Estimated by a model fitted to DFT

[ML-r2SCAN+rVV10] WSi2(001) (I4/mmm) deposited on MoTe2(0001) (P6_3/mmc) (remark: this method failed a lab check: work of separation): work of separation (WoS) = 0.62 J/m2